Learned estimates of DFT results for possibly hypothetical materials (not simulated directly):

## AuGeTe [Ima2, #46]
ML-r²SCAN+rVV10 results
interband ε2 (0.75 eV): 21.4

## Rb5Ba2Sr3Sb3As2 [P4/nmm]
ML-r²SCAN+rVV10 results
longitudinal sound speed: 3.00 km/s

## Pm-3n Nb3Te(110) on Fm-3m SrO(100), fit 2
ML-r²SCAN+rVV10 results
interface dipole: 2.90 eV

## Fr<sub>2</sub>Ag<sub>2</sub>PuS<sub>4</sub> [C2/m, #12]
ML-r²SCAN+rVV10 results
distance to the next valence band of its spin: 0.191 eV

## Sr<sub>2</sub>MgNiSn<sub>6</sub> [P-3m1, #164]
ML-DFT-r2SCAN results
rms Fermi velocity: 6.15 ×10⁵ m/s

## Ni<sub>11</sub>Ga<sub>2</sub>Se<sub>14</sub> [Pmma, #51]
ML-DFT-HSE06 results
density: 6.59 g/cm³

## HfCrAg<sub>2</sub> [P4/mmm, #123]
ML-DFT-r2SCAN results
highest plasma frequency: 4.25 eV

## Pd<sub>4</sub>CuIn<sub>3</sub> [P4/mmm, #123]
ML-DFT-r2SCAN results
volume: 16.3 Å³ per atom

## NiRh<sub>2</sub>Ir<sub>2</sub> [Immm, #71]
ML-DFT-r2SCAN results
states at Fermi level: 1.16 per eV per atom

## Fm-3m Rb2PtCl6(110) on I4/mmm Ba4Sb2O(001)
ML-r²SCAN+rVV10 with HSE06 band edges results
conduction offset (film less substrate): -0.58 eV

## MnP4 [Pbca]
ML-DFT-r2SCAN results
elastic constant (C33): 318 GPa

## Yb<sub>3</sub>Cu<sub>6</sub>Sn<sub>5</sub> [Immm, #71]
ML-DFT-r2SCAN results
cohesive energy: 3.63 eV/atom